# Output of a DFT surrogate (not first-principles results)

According to ML-r2SCAN+rVV10, NaCl(100) covered by RbCl(100), coincidence cell 2 (remark: this method failed a lab check) has a work of separation of 0.2 J/m².
At the ML-r2SCAN+rVV10 level, Fddd TiGe2(010) on R-3m Pt3Te4(0001) (remark: this method failed a lab check) shows a work of separation of 0.9 J/m².